Throughout this document, values are a machine-learned model's estimates of what the named functional would produce, not calculations or measurements. Some random noise has been added.

The surrogate HSE06 value of the stepwise interstitial binding energy for the defect in Si (Fd-3m) made by adding an extra O atom between lattice sites to a monovacancy with three Bi substituted in its first shell (remark: all defects neutral) is 1.3 eV.
The pair binding strength (energy by which the neutral pair lies below its separate neutral constituents) that surrogate HSE06 assigns to the nearest-neighbour pair of interstitial Nb and one Br atom in place of a host Si atom in SiGe (F-43m) is 1.7 eV.
The surrogate HSE06 functional places the defect binding energy (pair and separate parts all uncharged, positive means bound) for a defect pair in monoclinic ZrO2 with interstitial Au next to a single B atom replacing Zr at 2.6 eV.
The surrogate HSE06 data give the neutral-state binding energy for O substituting for N and the Li-on-Si substitution side by side in β-Si3N4 as 6.3 eV.
The surrogate r2SCAN data give the film-substrate work of separation (including relaxation, with the impurity remaining on the surface where it is more stable) for Mg(0001)/V-ended A15-type V3Si(001) with a sheet density of 2.8e14 O atoms per cm² between film and substrate (remark: not checked against measurements) as about 1.61 J/m².
The surrogate r2SCAN prediction for the relaxed work of separation of TiAl(101) bonded to tetragonal zirconia-type HfO2(001) with Mn at an areal density of 5.2 nm^-2 in between (remark: not checked against measurements) is about 1.4 J/m2.
Note that the surrogate r2SCAN best-site segregation energy for Be at a site normally held by Si at the V3Sn/Si(110) interface (remark: an idealized interface) is -1.8 eV.
Surrogate HSE06 | N occupying one O site in the first coordination shell of a single Mo atom replacing Hf in HfSiO4 | neutral binding energy (referenced to the two isolated neutral defects, positive if pairing is favoured) | about 2.5 eV
The surrogate HSE06 defect-pair binding energy for substitutional Pt on the La site and a vacant O site in adjacent positions in the rhombohedral LaAlO3 lattice (remark: all defects neutral) is 3.0 eV.
In surrogate HSE06, the binding energy (separated minus paired, all defects neutral) associated with the nearest-neighbour configuration of one B atom in an interstitial position and Mo at an interstitial site in wurtzite GaN is about 1.86 eV.
Density functional theory with surrogate HSE06 puts the pairing energy (isolated neutral defects minus neutral pair, positive if bound) for SiGe, ordered as zinc blende (the real alloy is random) with N substituting for Ge sitting right next to Ga at a site normally held by Si at 1.8 eV.
Our surrogate HSE06 estimate of the pairwise binding energy for the nearest-neighbour configuration of one Li atom in place of a host In atom and the Ba-on-In substitution in InP (F-43m) (remark: all defects neutral) is about 0.8 eV.
The surrogate r2SCAN functional places the segregation energy (energy change on moving the dopant from inside the semiconductor to its most stable interface site) for an extra H atom between lattice sites where amorphous Sn0.6Zn0.4O1.6 meets Si(001) (remark: an idealized interface; a learned potential made the glass) at -1.6 eV.
This section concerns Bi at a site normally held by Si next to interstitial H in ZrSiO4 (I41/amd), whose complex binding energy (sum of the two neutral formation energies minus that of the neutral pair) in surrogate HSE06 is 1.90 eV.
If you need the binding energy (drop in energy from two distant neutral defects to one neutral pair) for a complex of an empty O lattice site and an interstitial Ru atom at nearest-neighbour separation in α-Al2O3, surrogate HSE06 gives 4.51 eV.
